Estimates, from a fitted model

Columns: ML-estimated high-frequency permittivity; ML-estimated thermal conductivity [W m⁻¹ K⁻¹]
Al0.28In0.02Rh0.02Ga0.68N is 4.88, 18.6
Mg0.28Fe6.66Si4S0.48O15.52 is 3.33, 2.97